# Estimates from a network trained on simulations for real and hypothetical materials (not first-principles results)

We ran ML-r2SCAN with HSE06 band edges on Eu on O's site in YPO4 in I41/amd (in the growth that favours it most) (remark: further charges may be stable) and found that its defect formation energy at mid-gap is 4.09 eV. We ran ML-r2SCAN+rVV10 with HSE06 band edges on Fm-3m Na2O(110) on P-4m2 Ga2AsP(100) [zincblende (110)] and found that its valence band offset of Na2O with respect to Ga2AsP is -2.88 eV. We ran an ML model of a learned potential on Te70Al25Ga5 glass and found that its volumetric mass density is 4.92 g/cm^3. We ran ML-r2SCAN with HSE06 band edges on the Ta3B4/ZnO(0001) interface (remark: this method failed a lab check) and found that its n-SBH is -0.56 eV. When In2SrO3 in No. 71 is calculated with ML-r2SCAN+U, the hole effective mass is 0.79 m_e. We ran ML-r2SCAN with HSE06 band edges on a Co(Sn) center in KSnPS4 in No. 14 (remark: further charges may be stable) and found that its acceptor ionization energy (−/0) is 1.81 eV. We ran ML-r2SCAN+rVV10 with HSE06 band edges on Cd on Mg's site in MgCd3Se4 in P-43m (in the growth that favours it most) (remark: further charges may be stable) and found that its defect formation energy at mid-gap is -0.05 eV. We ran ML-r2SCAN on dilute-limit Ca incorporation in Ni in No. 225 and found that its solution energy relative to the elemental solute is 1.81 eV. We ran ML-r2SCAN+rVV10 with HSE06 band edges on Fm-3m ErSb(100) on P63mc BeO(10-10) (remark: this method failed a lab check; 4f levels left out) and found that its n-SBH is 4.74 eV. When the Li2HgSnTe4(116) surface in No. 121 is calculated with ML-r2SCAN+rVV10, the ionization potential is 5.46 eV. We ran ML-r2SCAN on La2(CN2)3 in No. 167 and found that its bulk modulus K is 64 GPa. When the Cd2GeTe4(100) surface in No. 82 is calculated with ML-r2SCAN+rVV10, the ionization potential is 5.22 eV. When Sb3MnGa2Al2Si4 in P4mm is calculated with ML-r2SCAN, the bulk modulus K is 71 GPa. We ran ML-r2SCAN on Al2Si2O7 in No. 14 and found that its α_V/3 at 300 K is 2.4 ppm/K. We ran ML-r2SCAN on Al3Ga3P4Os4Ru in No. 2 (remark: without LO-TO splitting) and found that its ω_max(Γ) is 478 cm^-1. We ran ML-HSE06+SOC on the junction between Al0.6875In0.3125N and Mg0.0625Cd0.125Zn0.8125O, (10−10) orientation, at the in-plane lattice constant of ZnO (remark: this method failed a lab check) and found that its valence band offset of In0.3125Al0.6875N with respect to Mg0.0625Cd0.125Zn0.8125O is -0.17 eV.